Predictions of a model fitted to DFT for real and hypothetical materials (not simulated directly).

With ML-HSE06, we obtain for a (100)-oriented surface of BaSr₃Ti₄O₁₂ [I4mm, no. 107] (from the bulk band edges) an ionization potential of 6.54 eV. Calculations on a (111)-oriented surface of gadolinium cuprate [Cmce, no. 64] (from the bulk band edges) with ML-HSE06 yield an ionization potential of 6.12 eV. With ML-r2SCAN, we obtain for a (210)-oriented surface of strontium selenide [Fm3̄m, no. 225] (from the bulk band edges) an ionization potential of 4.80 eV. With ML-r2SCAN, we obtain for a (102̄)-oriented surface of Rb₂Np₂Sc₂TeS₂O₆ [P2₁/c, no. 14] (from the bulk band edges) an ionization potential of 4.05 eV. With ML-HSE06, we obtain for a (100)-oriented surface of V₂W₂O₁₁ [Amm2, no. 38] (from the bulk band edges) an ionization potential of 8.73 eV. Calculations on a (100)-oriented surface of ordered W₀.₅Mo₀.₅S₂ [Amm2, no. 38] (from the bulk band edges) with ML-r²SCAN+rVV10 yield an ionization potential of 5.42 eV. With ML-r²SCAN+rVV10, we obtain for a (100)-oriented surface of BiInSe₃ [Pnma, no. 62] (from the bulk band edges) an ionization potential of 5.88 eV. Calculations on a (101)-oriented surface of W₃PtO₂S₃ [Pnma, no. 62] (from the bulk band edges) with ML-HSE06 yield an ionization potential of 5.55 eV. With ML-r2SCAN, we obtain for the (001) surface of Cs2Eu(CO3)2 [P4mm] (from the bulk band edges) an ionization potential of 1.80 eV. Calculations on the (100) surface of HoNbO4 [P2/c] (from the bulk band edges) with ML-HSE06 (remark: 4f levels left out) yield an ionization potential of 8.35 eV. Calculations on a (010)-oriented surface of Ba₈GdY₃Pa₄O₂₄ [C2, no. 5] (from the bulk band edges) with ML-HSE06 yield an ionization potential of 5.10 eV. Calculations on a (100)-oriented surface of nickel niobate [C2/c, no. 15] (from the bulk band edges) with ML-HSE06 yield an ionization potential of 8.86 eV. With ML-HSE06, we obtain for a (101̄1)-oriented surface of YCuTeS [R3̄m, no. 166] (from the bulk band edges) an ionization potential of 5.32 eV. With ML-r²SCAN+U, we obtain for a (100)-oriented surface of Y₂NiSiO₆ [Pca2₁, no. 29] (from the bulk band edges) an ionization potential of 6.00 eV. With ML-HSE06, we obtain for a (100)-oriented surface of K₂Nb₃O₅Cl₇ [C2/c, no. 15] (from the bulk band edges) an ionization potential of 7.92 eV. With ML-r2SCAN, we obtain for the (10-10) surface of B3S3F3 [P63/m] (from the bulk band edges) an ionization potential of 7.42 eV. With ML-HSE06, we obtain for a (101̄3)-oriented surface of LiLaTi₂O₆ [P3̄1m, no. 162] (from the bulk band edges) an ionization potential of 7.42 eV. Calculations on a (101̄2)-oriented surface of aluminum fluoride [P6₃/mmc, no. 194] (from the bulk band edges) with ML-HSE06 yield an ionization potential of 12.06 eV. Calculations on a (100)-oriented surface of Ga₃VO₆ [Ia3̄, no. 206] (from the bulk band edges) with ML-HSE06 yield an ionization potential of 6.53 eV. Calculations on a (100)-oriented surface of InSi₃N₅ [Pna2₁, no. 33] (from the bulk band edges) with ML-r2SCAN yield an ionization potential of 6.27 eV. Calculations on the (001) surface of BaZnSe2 [Pnma] (from the bulk band edges) with ML-HSE06 yield an ionization potential of 5.81 eV. With ML-r2SCAN, we obtain for a (010)-oriented surface of ordered In₁.₇₅Ga₀.₂₅O₃ [C2/c, no. 15] (from the bulk band edges) an ionization potential of 6.55 eV. Calculations on the (113) surface of GaAlTiO5 [Amm2] (from the bulk band edges) with ML-HSE06 yield an ionization potential of 8.19 eV. With ML-r2SCAN, we obtain for a (001)-oriented surface of ordered Cd₀.₂Mg₀.₈Se [I4̄m2, no. 119] (from the bulk band edges) an ionization potential of 6.05 eV.